Machine-learning estimates, not calculations

According to ML-r²SCAN+rVV10, P-3m1 ThCu2P2(10-11) with a R-3m Bi2Se3(0001) overlayer has a work of separation of 0.67 J/m².
At the ML-r²SCAN+rVV10 level, P6_3/mmc Zr(10-10) with a Pnma Nb2C(100) overlayer shows a work of separation of 5.15 J/m².
According to ML-r²SCAN+rVV10, Pm-3m RbGeI3(100) with a Pnma Sb2S3(100) overlayer has a work of separation of 0.29 J/m².
At the ML-r²SCAN+rVV10 level, Nb(110) on top of quartz-type GeO2(0001) (remark: this method failed a lab check: a work of adhesion's change between two substrates) shows a work of separation of 2.06 J/m².
According to ML-r²SCAN+rVV10, P6/mmm SrAg5(0001) with a P6_3/mmc Os(0001) overlayer has a work of separation of 3.05 J/m².
At the ML-r²SCAN+rVV10 level, Fm-3m Cs2TeBr6(100) with a P4/nmm SnO(001) overlayer shows a work of separation of 0.2 J/m².
At the ML-r²SCAN+rVV10 level, Pnma InSbS3(001) with a F-43m AgI(111)B overlayer shows a work of separation of 0.26 J/m².
At the ML-r²SCAN+rVV10 level, Pm-3m SrHg(110) on I-42d ZnGeAs2(110) (remark: this method failed a lab check: work of separation) shows a work of separation of 1.62 J/m².
According to ML-r²SCAN+rVV10, Pm-3n V3Ge(110) on P-62m Pd2Ge(10-10) has a work of separation of 4.27 J/m².
According to ML-r²SCAN+rVV10, Fd-3m ZrMo2(111) with an I4/mcm Mo5Si3(101) overlayer has a work of separation of 5.34 J/m².
According to ML-r²SCAN+rVV10, I4/mcm Ta5Si3(110) on F-43m ScPtSb(110) (remark: this method failed a lab check: work of separation) has a work of separation of 3.02 J/m².
According to ML-r²SCAN+rVV10, Fddd TiGe2(010) on I41md TaP(101) has a work of separation of 2.61 J/m².
At the ML-r²SCAN+rVV10 level, P63/mmc Mg(0001) on R-3m Ba2NF(10-14) (remark: this method failed a lab check: work of separation) shows a work of separation of 0.75 J/m².
According to ML-r²SCAN+rVV10, F-43m InP(100) with an I-43d Y2C3(100) overlayer (remark: this method failed a lab check: work of separation) has a work of separation of 2.22 J/m².
According to ML-r²SCAN+rVV10, P6_3/mmc BN(0001) with a P-3m1 CaMg2N2(10-11) overlayer has a work of separation of 0.32 J/m².
At the ML-r²SCAN+rVV10 level, Co(0001) on top of LiYF4(101) (remark: this method failed a lab check: a work of adhesion's change between two substrates) shows a work of separation of 0.48 J/m².